# Estimates from a network trained on simulations for materials that may not exist

[ML-r²SCAN shifted to the HSE06 gap] BaAgRhF6 in P312: long-wavelength limit of the optical refractive index n∞ = 1.57
[ML-r²SCAN shifted to the HSE06 gap] BaYZn3GaO7 in P63mc: estimated blueshift of the absorption onset from the bandgap = 0.03 eV
[ML-HSE06] LiAl5Se8 in P-42m: electronic polarizability αe = 47 Å³ per formula unit
[ML-r²SCANh] CuMn4V2O10 in C2: estimated min. direct gap = 1.5 eV
[ML-r²SCAN] O2Zn16Si in R3m: total solar absorptance of an opaque surface = 30 %
[ML-r²SCAN+rVV10] LiGdMg2(BF4)8 in P-1: largest local moment = 7 μ_B
[ML-r²SCAN] Ca4Cu3In in Pmm2: color coordinate L* = 84
[ML-r²SCAN] Sr2MgSi5Mo3O22 in P-421m: vibrational Helmholtz energy A_vib at 1000 K = -179 meV per atom